Output of a DFT surrogate for materials that may not exist

When a film of ZrSiSe(001) on Ag2BaGeS4(110) is calculated with ML-r²SCAN+rVV10 with HSE06 band edges (remark: this method failed a lab check), the ΦBn is 1.4 eV.
When a film of ZrSiS(001) on BaSiO3(001) is calculated with ML-r²SCAN+rVV10 with HSE06 band edges (remark: this method failed a lab check), the ΦBn is 3.7 eV.
When a film of Co2FeAl(111) on TlCl(110), fit 2 is calculated with ML-r²SCAN+rVV10 with HSE06 band edges (remark: this method failed a lab check), the ΦBn is 0.1 eV.
We ran ML-r²SCAN+rVV10 with HSE06 band edges on a film of TiAl3(112) on AlWO4(20-1) (remark: this method failed a lab check) and found that its ΦBn is 0.4 eV.
We ran ML-r²SCAN+rVV10 with HSE06 band edges on a film of Ag3Sn(001) on AlF3(11-20), fit 3 (remark: this method failed a lab check) and found that its ΦBn is 1.5 eV.
When P4/mbm Mo3B2(110) on I-42m NiSi3P4(100) is calculated with ML-r²SCAN+rVV10 with HSE06 band edges (remark: this method failed a lab check), the ΦBn is 0.5 eV.
We ran ML-r²SCAN+rVV10 with HSE06 band edges on Fm-3m Pt(110) on Pnma La2TiO5(100) (remark: this method failed a lab check) and found that its ΦBn is 2.3 eV.
When P63/mmc Mg(10-11) on Cm AlGa3N4(010) [wurtzite (11-20)] is calculated with ML-r²SCAN+rVV10 with HSE06 band edges (remark: this method failed a lab check), the ΦBn is 1.5 eV.
We ran ML-r²SCAN+rVV10 with HSE06 band edges on a film of NbIr3(100) on cubic ZnS(110) (remark: this method failed a lab check) and found that its ΦBn is 1.2 eV.
We ran ML-r²SCAN+rVV10 with HSE06 band edges on a film of Ni3S2(10-11) on tetragonal PbTiO3(100) (remark: this method failed a lab check) and found that its ΦBn is 0.9 eV.
When Pbcn FeAl3Si2(100) on F-43m ZrCoBi(110) is calculated with ML-r²SCAN+rVV10 with HSE06 band edges (remark: this method failed a lab check), the ΦBn is 0.4 eV.
When a film of YGe3(010) on Ba5Nb4O15(0001) is calculated with ML-r²SCAN+rVV10 with HSE06 band edges (remark: this method failed a lab check), the ΦBn is 0.3 eV.
We ran ML-r²SCAN+rVV10 with HSE06 band edges on a film of Hf3Ge2(100) on hexagonal CdS(11-20) (remark: this method failed a lab check) and found that its ΦBn is 0.0 eV.
We ran ML-r²SCAN+rVV10 with HSE06 band edges on Im-3m Nb(111) on R-3m GeSb2Te4(0001) (remark: this method failed a lab check) and found that its ΦBn is 0.1 eV.
We ran ML-r²SCAN+rVV10 with HSE06 band edges on a film of W2C(101) on LaP(100) (remark: this method failed a lab check) and found that its ΦBn is -0.5 eV.
When P4/mmm PdHg(101) on Im-3 IrAs3(100) is calculated with ML-r²SCAN+rVV10 with HSE06 band edges (remark: this method failed a lab check), the ΦBn is 1.1 eV.